ordered Hg$_{0.5}$Zn$_{0.5}$Te (space group P$\bar{4}$m2), Te antisite on the Hg site
functional: ML-DD-RSH-CAM
remark: further charges may be stable
transition level above valence band (+1/0): 0.32 eV

AgGaSeS (space group Cc), Ga vacancy defect
functional: ML-r²SCAN+rVV10 with HSE06 band edges
remark: further charges may be stable
transition level above valence band (+1/0): 0.44 eV

In3GaO6 (space group Ia-3), Cl on O's site
functional: ML-hybrid DFT (HSE06)
remark: further charges may be stable
transition level above valence band (+1/0): 2.74 eV

scandium aluminum vanadium oxide (Sc$_{3}$AlV$_{4}$O$_{16}$) (space group R$\bar{3}$c), Cl substitutional on O
functional: ML-hybrid DFT (HSE06)
remark: further charges may be stable
transition level above valence band (+1/0): 2.90 eV

BaSb$_{2}$B$_{2}$O$_{7}$ (space group R32), Sn substitutional on Sb
functional: ML-hybrid DFT (HSE06)
remark: further charges may be stable
transition level above valence band (+1/0): 1.02 eV

Ra2PCl3F6 (space group P2221), interstitial F
functional: ML-r²SCAN with HSE06 band edges
remark: further charges may be stable
transition level above valence band (+1/0): 1.13 eV

potassium actinium oxide (KAcO$_{2}$) (space group R$\bar{3}$m), O vacancy defect
functional: ML-hybrid DFT (HSE06)
remark: further charges may be stable
transition level above valence band (+1/0): 4.07 eV

Rb2Pt(CN)4 (space group Imma), interstitial H
functional: ML-hybrid DFT (HSE06)
remark: further charges may be stable
transition level above valence band (+1/0): 2.41 eV

orthorhombic BaCu$_{2}$Se$_{2}$, Mg substitutional on Cu
functional: ML-hybrid DFT (HSE06)
remark: further charges may be stable
transition level above valence band (+1/0): 1.72 eV

SnAs$_{2}$Te$_{4}$ (space group R$\bar{3}$m), As vacancy defect
functional: ML-hybrid DFT (HSE06)
remark: further charges may be stable
transition level above valence band (+1/0): 0.06 eV

barium titanium sulfide (BaTiS$_{3}$) (space group Pnma), S vacancy defect
functional: ML-r²SCAN+rVV10 with HSE06 band edges
remark: further charges may be stable
transition level above valence band (+1/0): 1.04 eV

HgPt35S36 (space group Pmmm), Pt on S's site
functional: ML-hybrid DFT (HSE06)
remark: further charges may be stable
transition level above valence band (+1/0): 0.30 eV

AgGeSiP$_{3}$ (space group Cm), Bi substitutional on Ge
functional: ML-hybrid DFT (HSE06)
remark: further charges may be stable
transition level above valence band (+1/0): 0.03 eV

strontium thallium tantalum oxide (Sr$_{2}$TlTaO$_{6}$) (space group I4/m), La substitutional on Sr
functional: ML-r²SCAN with HSE06 band edges
remark: further charges may be stable
transition level above valence band (+1/0): 3.67 eV

ordered Mg$_{0.75}$Cd$_{0.25}$S (space group Pmmm), S vacancy defect
functional: ML-hybrid DFT (HSE06)
remark: further charges may be stable
transition level above valence band (+1/0): 1.87 eV

NbOF$_{3}$ (space group Cmcm), interstitial H atom
functional: ML-DD-RSH-CAM
remark: further charges may be stable
transition level above valence band (+1/0): 5.39 eV

Nd2US5 (space group Pnma), Nd vacancy
functional: ML-r²SCAN with HSE06 band edges
remark: further charges may be stable; 4f levels left out
transition level above valence band (+1/0): 0.39 eV

indium gallium telluride (InGa$_{2}$Te$_{3}$) (space group C2/m), Cl substitutional on Te
functional: ML-r²SCAN+rVV10 with HSE06 band edges
remark: further charges may be stable
transition level above valence band (+1/0): 0.99 eV

scandium tantalum oxide (ScTaO$_{4}$) (space group Pnc2), Co substitutional on Sc
functional: ML-hybrid DFT (HSE06)
remark: further charges may be stable
transition level above valence band (+1/0): 0.86 eV

ordered In$_{1.75}$Ga$_{0.25}$O$_{3}$ (space group C2/c), Cr substitutional on Ga
functional: ML-hybrid DFT (HSE06)
remark: further charges may be stable
transition level above valence band (+1/0): 1.39 eV

MnCN$_{2}$ (space group I$\bar{4}$2d), N vacancy defect
functional: ML-DD-RSH-CAM
remark: further charges may be stable
transition level above valence band (+1/0): 3.25 eV

tetragonal double perovskite Sr$_{2}$GaSbO$_{6}$, interstitial H atom
functional: ML-hybrid DFT (HSE06)
remark: further charges may be stable
transition level above valence band (+1/0): 3.23 eV

BN (space group P6$_{3}$/mmc), C substitutional on N
functional: ML-DFT (r2SCAN)
remark: further charges may be stable
transition level above valence band (+1/0): 0.10 eV

barium hafnium oxide (Ba$_{2}$HfO$_{4}$) (space group I4/mmm), F substitutional on O
functional: ML-r²SCAN with HSE06 band edges
remark: further charges may be stable
transition level above valence band (+1/0): 4.88 eV

LiCu$_{2}$SbS$_{4}$ (space group I$\bar{4}$2m), Sb vacancy defect
functional: ML-r²SCAN with HSE06 band edges
remark: further charges may be stable
transition level above valence band (+1/0): 0.72 eV

ZnSnP14 (space group Pnma), Mg on P's site
functional: ML-r²SCAN with HSE06 band edges
remark: further charges may be stable
transition level above valence band (+1/0): 0.55 eV

Sc$_{2}$O$_{2}$S (space group P6$_{3}$/mmc), Zr substitutional on Sc
functional: ML-hybrid DFT (HSE06)
remark: further charges may be stable
transition level above valence band (+1/0): 3.01 eV

Ag$_{2}$CdGeTe$_{3}$Se (space group Cm), Yb substitutional on Cd
functional: ML-r²SCAN+rVV10 with HSE06 band edges
remark: further charges may be stable
transition level above valence band (+1/0): 0.21 eV

PtGeSe (space group Pca21), F on Se's site
functional: ML-r²SCAN with HSE06 band edges
remark: further charges may be stable
transition level above valence band (+1/0): 0.81 eV

HgIn$_{4}$As$_{4}$Se (space group R3m), Te substitutional on As
functional: ML-hybrid DFT (HSE06)
remark: further charges may be stable
transition level above valence band (+1/0): 0.30 eV

MgSeO$_{3}$ (space group Pnma), Zn substitutional on Mg
functional: ML-DD-RSH-CAM
remark: further charges may be stable
transition level above valence band (+1/0): 0.76 eV

aluminum fluoride (AlF$_{3}$) (space group R$\bar{3}$c), S substitutional on F
functional: ML-r²SCAN with HSE06 band edges
remark: further charges may be stable
transition level above valence band (+1/0): 3.74 eV